Formula	Symmetry	System	Theory	Result
Ca7CeScAs2S7	R-3c	-	ML-r2SCAN+rVV10 shifted to the HSE06 gap	n (E ∥ c, λ = 589 nm) 2.52
Mg2Si9O13	C2/m	-	ML-r2SCAN	estimated band gap including spin-orbit coupling 2.17 eV
orthorhombic Ge4 Pd1	#68	-	ML-r2SCAN	interband imaginary permittivity ε″ at 0.5 eV 78
tetragonal Al1 In1 Te2	#140	-	ML-r2SCAN	vibrational Helmholtz free energy at 600 K -222 meV/atom
FePd2Ni2Zn	P4/mmm	-	ML-r2SCAN	magnitude of the spin polarization at the Fermi level 45.8 %
NiHf2S4	P-1	at 300 K	ML-r2SCAN+rVV10	percentage of the inverse lifetime of heat-carrying phonons due to four-phonon collisions 4.87
orthorhombic Ag2 Bi1 In1 S4	#31	-	ML-r2SCAN shifted to the HSE06 gap with spin–orbit coupling	refractive index n (λ = 589 nm) 3.31
IrZn3	I4/mmm	-	ML-r2SCAN	lowest principal unscreened plasma frequency 4.63 eV